{"formula": "RaTl2(P2O7)2", "sg": "P-1", "xc": "ML-r2SCAN+U", "heat capacity per unit mass at constant volume and 298 K [J/g·K]": 0.36}
{"formula": "K2PbAs2S6", "sg": "P-3", "xc": "ML-r2SCAN+rVV10", "heat capacity per unit mass at constant volume and 298 K [J/g·K]": 0.40}
{"formula": "PtGeSe4", "sg": "C2/m", "xc": "ML-r2SCAN+rVV10", "heat capacity per unit mass at constant volume and 298 K [J/g·K]": 0.24}
{"formula": "MgZnGa25W2", "sg": "P2", "xc": "ML-r2SCAN", "heat capacity per unit mass at constant volume and 298 K [J/g·K]": 0.31}
{"formula": "ScVCo2Sb2", "sg": "Pmn21", "xc": "ML-r2SCAN+rVV10", "heat capacity per unit mass at constant volume and 298 K [J/g·K]": 0.30}
{"formula": "SrPt3Te6", "sg": "Cmmm", "xc": "ML-r2SCAN", "heat capacity per unit mass at constant volume and 298 K [J/g·K]": 0.17}
{"formula": "CaZn5", "sg": "Cmcm", "xc": "ML-r2SCAN", "heat capacity per unit mass at constant volume and 298 K [J/g·K]": 0.39}
{"formula": "Cu3TeS4", "sg": "I-42m", "xc": "ML-r2SCAN", "heat capacity per unit mass at constant volume and 298 K [J/g·K]": 0.41}
{"formula": "RbEr2Li3Se5", "sg": "Cmcm", "xc": "ML-r2SCAN", "heat capacity per unit mass at constant volume and 298 K [J/g·K]": 0.31}
{"formula": "Rh(NbO4)2", "sg": "P213", "xc": "ML-r2SCAN+rVV10", "heat capacity per unit mass at constant volume and 298 K [J/g·K]": 0.49}
{"formula": "In10Ga5P9Se3S6", "sg": "Ima2", "xc": "ML-r2SCAN", "heat capacity per unit mass at constant volume and 298 K [J/g·K]": 0.34}
{"formula": "Ge2MgSiTe3S", "sg": "Cm", "xc": "ML-r2SCAN+rVV10", "heat capacity per unit mass at constant volume and 298 K [J/g·K]": 0.31}
{"formula": "Fr4Rb2P3Au6", "sg": "Fmmm", "xc": "ML-r2SCAN+rVV10", "heat capacity per unit mass at constant volume and 298 K [J/g·K]": 0.16}
{"formula": "ZnP2", "sg": "Pna21", "xc": "ML-r2SCAN", "heat capacity per unit mass at constant volume and 298 K [J/g·K]": 0.50}
{"formula": "Mg2Cu", "sg": "I4/mmm", "xc": "ML-r2SCAN", "heat capacity per unit mass at constant volume and 298 K [J/g·K]": 0.63}
{"formula": "K2Li2CuAgSb2", "sg": "P-4m2", "xc": "ML-r2SCAN+rVV10", "heat capacity per unit mass at constant volume and 298 K [J/g·K]": 0.37}
{"formula": "Rb6Th6Ag3Sb3P8", "sg": "Pmm2", "xc": "ML-r2SCAN+rVV10", "heat capacity per unit mass at constant volume and 298 K [J/g·K]": 0.22}
{"formula": "Hf15SnO32", "sg": "P1", "xc": "ML-r2SCAN", "heat capacity per unit mass at constant volume and 298 K [J/g·K]": 0.28}
{"formula": "Sr3InRhO6", "sg": "R-3c", "xc": "ML-r2SCAN", "heat capacity per unit mass at constant volume and 298 K [J/g·K]": 0.39}
{"formula": "GdIn6Fe3CoB4", "sg": "Amm2", "xc": "ML-r2SCAN", "heat capacity per unit mass at constant volume and 298 K [J/g·K]": 0.29}
{"formula": "CsSiAsTe", "sg": "P-1", "xc": "ML-r2SCAN", "heat capacity per unit mass at constant volume and 298 K [J/g·K]": 0.25}
{"formula": "La2WN3", "sg": "P-1", "xc": "ML-r2SCAN", "heat capacity per unit mass at constant volume and 298 K [J/g·K]": 0.24}
{"formula": "BP", "sg": "F-43m", "xc": "ML-r2SCAN", "heat capacity per unit mass at constant volume and 298 K [J/g·K]": 0.70}
{"formula": "RbEr2Ag3Te5", "sg": "Cmcm", "xc": "ML-r2SCAN+rVV10", "heat capacity per unit mass at constant volume and 298 K [J/g·K]": 0.19}
{"formula": "BiAlTeO6", "sg": "P-31c", "xc": "ML-r2SCAN+U", "heat capacity per unit mass at constant volume and 298 K [J/g·K]": 0.35}
{"formula": "AgZrSn2O7", "sg": "C2", "xc": "ML-r2SCAN", "heat capacity per unit mass at constant volume and 298 K [J/g·K]": 0.39}
{"formula": "LiIn4GaSe8", "sg": "P-42m", "xc": "ML-r2SCAN+rVV10", "heat capacity per unit mass at constant volume and 298 K [J/g·K]": 0.28}
{"formula": "BaGaF5", "sg": "P212121", "xc": "ML-r2SCAN", "heat capacity per unit mass at constant volume and 298 K [J/g·K]": 0.50}
{"formula": "Mg3TeO6", "sg": "R-3", "xc": "ML-r2SCAN", "heat capacity per unit mass at constant volume and 298 K [J/g·K]": 0.61}
{"formula": "SrYAuSe2S", "sg": "Cmcm", "xc": "ML-r2SCAN", "heat capacity per unit mass at constant volume and 298 K [J/g·K]": 0.25}
{"formula": "Mg3TaPd12", "sg": "P4/mmm", "xc": "ML-r2SCAN", "heat capacity per unit mass at constant volume and 298 K [J/g·K]": 0.25}
{"formula": "ordered Sr0.875Ca0.125Al1.75Ga0.25O4", "sg": "P1", "xc": "ML-r2SCAN", "heat capacity per unit mass at constant volume and 298 K [J/g·K]": 0.59}